About these data: all values are estimated by a machine-learned model of the named method and are neither calculated nor measured. Some random noise has been added.

At the ML-HSE06 hybrid DFT level, the binding energy (positive if they attract) (between neutral defects) for a nitrogen vacancy defect paired with sulfur replacing nitrogen in beta-silicon nitride is 2.0 eV.
The ML-r2SCAN meta-GGA result for the segregation energy (dopant energy at the best interface site minus that inside the semiconductor) of substitutional gallium at the boundary between Ge(001) and a film of Er₅Si₃ (Mn5Si3 type) (remark: an idealized interface) is -1.0 eV.
Method: ML-HSE06 hybrid DFT; property: binding energy (positive if they attract) (between neutral defects); structure: the N–Ga complex (N_Ge–Ga_Si) in zinc blende SiGe (ordered alloy structure); value: 1.8 eV.
In the case of a Ru–Li defect pair (Ru$_{Ga}$–Li$_{i}$) in CuAu-I ordered As$_2$GaIn (P-4m2, compositionally ordered alloy), the binding energy for neutral defects (energy cost of separating the pair) from ML-HSE06 hybrid DFT is 0.4 eV.
With exchange and correlation described by ML-HSE06 hybrid DFT, the binding energy (positive if they attract) (between neutral defects) for a substitutional Ag impurity paired with a substitutional Mn impurity in Ge (germanium) is 0.0 eV.
For a system consisting of Sn(100) on YF₃(001) (β-YF3 structure) with aluminum at 11.5 atoms per nm² between them (remark: not checked against measurements), the ML-r2SCAN meta-GGA impurity-modified work of separation is about 0.60 J m⁻².
